Within ML-r2SCAN+rVV10, InTlP2S6 [P-1] is found to have an electron effective mass m* of 0.8 m0.